1. Br2 H14 Mn7 O3 in P6322, no. 182: ML-r²SCAN+rVV10 electron mass (along c) 2.2 m_e